{"formula": "amorphous Hf0.5Sc0.5O1.27N0.32/Si3Ge heterojunction", "xc": "ML-r2SCAN with hybrid band edges", "remark": "a learned potential made the glass; this method failed a lab check", "electron barrier [eV]": 1.48}
{"formula": "amorphous Ca0.6Sr0.4O/InSb heterojunction", "xc": "ML-r2SCAN with hybrid band edges", "remark": "a learned potential made the glass; this method failed a lab check", "electron barrier [eV]": 2.50}
{"formula": "amorphous Ge0.6Zr0.4O2 on GaN", "xc": "ML-r2SCAN with hybrid band edges", "remark": "a learned potential made the glass; this method failed a lab check", "electron barrier [eV]": 1.49}
{"formula": "amorphous Si0.7P0.3O2.15/1L-MoS2 heterojunction", "xc": "ML-r2SCAN with hybrid band edges", "remark": "a learned potential made the glass; this method failed a lab check", "electron barrier [eV]": 3.02}